Estimates for ideal, clean interfaces

film of cubic TmMg(110) on orthorhombic GdAlO₃(100) / estimated r2SCAN+rVV10 (remark: this method failed a lab check: work of separation) / work of separation: 2.08 J/m²
film of cubic LaPb₃(100) on face-centered cubic Al(111) / estimated r2SCAN+rVV10 / work of separation: 1.55 J/m²
R-3m SrCN2(11-20) on P-3m1 SrZn2P2(10-11) / estimated r2SCAN+rVV10 / work of separation: 0.71 J/m²
P-6m2 MoP(10-11) on P21/m HfS3(001) / estimated r2SCAN+rVV10 (remark: this method failed a lab check: work of separation) / work of separation: 1.24 J/m²
film of CsCl-type VTc(100) on tetragonal Mo₃B₂(110) / estimated r2SCAN+rVV10 / work of separation: 6.38 J/m²
P63/mmc Dy(10-10) on Fm-3m Co2MnAl(100) / estimated r2SCAN+rVV10 / work of separation: 3.38 J/m²
film of β-Zr₂N₂S(0001) on zinc-blende BN(110) / estimated r2SCAN+rVV10 / work of separation: 1.19 J/m²
film of cubic RuAl(111) on orthorhombic Pt₃Ge₂(001) / estimated r2SCAN+rVV10 / work of separation: 3.38 J/m²
film of cubic NiMnSb(111) on cubic YbHg(110) / estimated r2SCAN+rVV10 / work of separation: 2.18 J/m²
P4/nmm Ta2Se(001) on Fm-3m Yb(110) / estimated r2SCAN+rVV10 / work of separation: 1.06 J/m²
film of hexagonal Ru₂B₃(101̄0) on rhombohedral KLaS₂(101̄4) / estimated r2SCAN+rVV10 (remark: this method failed a lab check: work of separation) / work of separation: 1.34 J/m²
Im-3m V(100) on F-43m NbRuSb(100) / estimated r2SCAN+rVV10 (remark: this method failed a lab check: work of separation) / work of separation: 3.41 J/m²
Os(0001) in contact with berlinite-structured GaPO₄(011̄2) / estimated r2SCAN+rVV10 (remark: this method failed a lab check: a work of adhesion's change between two substrates) / work of separation: 1.31 J/m²
film of trigonal Ti₆O(0001) on monoclinic Pd₅B₂(201) / estimated r2SCAN+rVV10 / work of separation: 4.71 J/m²
film of cubic RbCl(100) on rhombohedral BaSnF₆(101̄0) / estimated r2SCAN+rVV10 / work of separation: 0.26 J/m²
film of orthorhombic WTe₂(001) on cubic AcH₂(111) / estimated r2SCAN+rVV10 / work of separation: 1.02 J/m²